Surrogate-model predictions

orthorhombic ZrSi2(010)/hexagonal AlTi4N3(0001) interface
functional: ML-r2SCAN+rVV10
ideal work of separation (W_sep): 5.4 J m⁻²

cubic AgI(111)A/orthorhombic InS(010) interface
functional: ML-r2SCAN+rVV10
ideal work of separation (W_sep): 0.36 J m⁻²

Fm-3m LaMg3(111) on P-31m Ta2N(0001)
functional: ML-r2SCAN+rVV10
ideal work of separation (W_sep): 3.13 J m⁻²

hexagonal Co(0001)/cubic Ca(110) interface
functional: ML-r2SCAN+rVV10
ideal work of separation (W_sep): 2.47 J m⁻²

cubic PrCd(111)/monoclinic TaTe2(20-1) interface
functional: ML-r2SCAN+rVV10
ideal work of separation (W_sep): 1.39 J m⁻²

P63/mmc PtSb(10-10) on Fm-3m ThP(100)
functional: ML-r2SCAN+rVV10
ideal work of separation (W_sep): 1.33 J m⁻²

cubic Ta(110)/rhombohedral Ni3C(01-12) interface
functional: ML-r2SCAN+rVV10
ideal work of separation (W_sep): 4.92 J m⁻²

tetragonal TiH2(112)/tetragonal Ca4P2O(001) interface
functional: ML-r2SCAN+rVV10
remark: this method failed a lab check: work of separation
ideal work of separation (W_sep): 1.64 J m⁻²

tetragonal V8N(110)/cubic GeTe(110) interface
functional: ML-r2SCAN+rVV10
remark: this method failed a lab check: work of separation
ideal work of separation (W_sep): 2.94 J m⁻²

tetragonal Mo2N(101)/hexagonal WC(11-20) interface
functional: ML-r2SCAN+rVV10
ideal work of separation (W_sep): 5.46 J m⁻²

cubic Ca(110)/cubic TbAs(100) interface
functional: ML-r2SCAN+rVV10
ideal work of separation (W_sep): 1.55 J m⁻²

orthorhombic LaScO3(001)/cubic ZnGa2O4(110) interface
functional: ML-r2SCAN+rVV10
ideal work of separation (W_sep): 2.66 J m⁻²

Pm-3m YMg(100) on Im-3m Na(100)
functional: ML-r2SCAN+rVV10
ideal work of separation (W_sep): 0.85 J m⁻²

orthorhombic Ir2Si(100)/tetragonal Ag2BaGeS4(100) interface
functional: ML-r2SCAN+rVV10
remark: this method failed a lab check: work of separation
ideal work of separation (W_sep): 1.68 J m⁻²

W(111) (Im-3m)/cubic Ir2P(111) interface
functional: ML-r2SCAN+rVV10
ideal work of separation (W_sep): 4.49 J m⁻²

cubic LaBi(100)/cubic VN(100) interface
functional: ML-r2SCAN+rVV10
ideal work of separation (W_sep): 1.1 J m⁻²